- YTi on amorphous HfO2: ML-r2SCAN (remark: a learned potential made the glass; this method failed a lab check) effective work function (EWF) 3.30 eV
- yttrium tin bismuth telluride Y<sub>3</sub>Sn<sub>2</sub>BiTe<sub>8</sub> (P222<sub>1</sub>): ML-evGW0 predicted E<sub>gap</sub> 1.24 eV
- V<sub>3</sub>Sr<sub>4</sub>Ba<sub>2</sub>I<sub>6</sub>Br<sub>12</sub> (P2<sub>1</sub>): ML-HSE06 predicted E<sub>gap</sub> 3.90 eV
- ZnCN<sub>2</sub>(110)/BiAlO<sub>3</sub>(11-20) heterointerface: ML-r²SCAN+rVV10 with HSE06 band edges valence band offset E<sub>v</sub>(film) − E<sub>v</sub>(substrate) 0.49 eV